Surrogate-model predictions

CuSe2(101) [Pnnm]/PrPt2(100) [Fd-3m] interface
functional: ML-estimated r²SCAN+rVV10
work of separation: 2.7 J/m²

I4/mcm CuAl2(101) on P-3m1 La2O2S(01-11)
functional: ML-estimated r²SCAN+rVV10
remark: this method failed a lab check: work of separation
work of separation: 1.1 J/m²

I4/mmm VNi3(001) on I4/m Nb4N5(001)
functional: ML-estimated r²SCAN+rVV10
work of separation: 3.2 J/m²

NbSe3(10-1) [P21/m]/ZrO2(110) [Fm-3m] interface
functional: ML-estimated r²SCAN+rVV10
remark: this method failed a lab check: work of separation
work of separation: 0.4 J/m²

LaN(100) [Fm-3m]/SrNb6O16(010) [Amm2] interface
functional: ML-estimated r²SCAN+rVV10
work of separation: 2.2 J/m²

Pt2Si(100) [I4/mmm]/ZrIr3(100) [Pm-3m] interface
functional: ML-estimated r²SCAN+rVV10
work of separation: 4.1 J/m²

Ta(110) [Im-3m]/Rb2S3(110) [Cmc21] interface
functional: ML-estimated r²SCAN+rVV10
remark: this method failed a lab check: work of separation
work of separation: 1.7 J/m²

Ca5P3O12F(11-20) [P63/m]/KDyS2(0001) [R-3m] interface
functional: ML-estimated r²SCAN+rVV10
work of separation: 0.7 J/m²

Ge2Sb2Te5(0001) [P-3m1]/PbSe(111) [Fm-3m] interface
functional: ML-estimated r²SCAN+rVV10
work of separation: 0.4 J/m²

Co(110) [Fm-3m]/Ti2InN(0001) [P63/mmc] interface
functional: ML-estimated r²SCAN+rVV10
work of separation: 4.8 J/m²

Ta2Se3(10-1) [P21/m]/HfO2(10-1) [P21/c] interface
functional: ML-estimated r²SCAN+rVV10
remark: this method failed a lab check: work of separation
work of separation: 0.6 J/m²

SrPd5(11-21) [P6/mmm]/Si2N2O(110) [Cmc21] interface
functional: ML-estimated r²SCAN+rVV10
remark: this method failed a lab check: work of separation
work of separation: 2.3 J/m²

Ir2Si(001) [Pnma]/InF3(10-14) [R-3c] interface
functional: ML-estimated r²SCAN+rVV10
remark: this method failed a lab check: work of separation
work of separation: 1.5 J/m²

Fm-3m InTe(111) on Pm-3m Ba3SnO(111)
functional: ML-estimated r²SCAN+rVV10
work of separation: 1.6 J/m²

Nb3Sn(110) [Pm-3n]/RbSmO2(10-14) [R-3m] interface
functional: ML-estimated r²SCAN+rVV10
remark: this method failed a lab check: work of separation
work of separation: 1.5 J/m²

I4/mmm Ba4As2O(001) on I41/a AgTcO4(001)
functional: ML-estimated r²SCAN+rVV10
work of separation: 0.8 J/m²

Ru4Si3(010) [Pnma]/GeO2(10-10) [P3121] interface
functional: ML-estimated r²SCAN+rVV10
remark: this method failed a lab check: work of separation
work of separation: 2.5 J/m²

Ti5Si4(001) [P41212]/BaS3(001) [P-421m] interface
functional: ML-estimated r²SCAN+rVV10
remark: this method failed a lab check: work of separation
work of separation: 3.5 J/m²

R-3 MgPdF6(0001) on R-3c CaCO3(0001)
functional: ML-estimated r²SCAN+rVV10
work of separation: 1.1 J/m²

YZn(110) [Pm-3m]/InSe(0001) [P63/mmc] interface
functional: ML-estimated r²SCAN+rVV10
remark: this method failed a lab check: work of separation
work of separation: 1.5 J/m²

Na(110) [Im-3m]/MoTe2(001) [P21/m] interface
functional: ML-estimated r²SCAN+rVV10
work of separation: 0.8 J/m²

MoO2(010) [P21/c]/RhSi(100) [P213] interface
functional: ML-estimated r²SCAN+rVV10
work of separation: 1 J/m²

Ta2N(11-2-1) [P-31m]/ZrS(001) [P4/nmm] interface
functional: ML-estimated r²SCAN+rVV10
work of separation: 1.8 J/m²

Tb2O2Te(103) [I4/mmm]/BaZnF4(010) [Cmc21] interface
functional: ML-estimated r²SCAN+rVV10
work of separation: 0.9 J/m²

P-3m1 Co2AlSi2(0001) on Fd-3m LaMg2(111)
functional: ML-estimated r²SCAN+rVV10
work of separation: 3 J/m²

ZrSi(001) [Cmcm]/PtSe2(0001) [P-3m1] interface
functional: ML-estimated r²SCAN+rVV10
work of separation: 1.2 J/m²

TiC(100) [Fm-3m]/Ca3PN(100) [Pm-3m] interface
functional: ML-estimated r²SCAN+rVV10
remark: this method failed a lab check: work of separation
work of separation: 1.4 J/m²

Li2Te(110) [Fm-3m]/LaTaO4(100) [P21/c] interface
functional: ML-estimated r²SCAN+rVV10
work of separation: 0.8 J/m²

CoB(001) [Pnma]/TbMg(100) [Pm-3m] interface
functional: ML-estimated r²SCAN+rVV10
work of separation: 3.8 J/m²

Ti5Te4(100) [I4/m]/MoO3(100) [Pnma] interface
functional: ML-estimated r²SCAN+rVV10
remark: this method failed a lab check: work of separation
work of separation: 1.2 J/m²

ScNi2(111) [Fd-3m]/Os(0001) [P63/mmc] interface
functional: ML-estimated r²SCAN+rVV10
work of separation: 5.2 J/m²

GaN(111)A [F-43m]/MgCl2(0001) [P-3m1] interface
functional: ML-estimated r²SCAN+rVV10
work of separation: 0.3 J/m²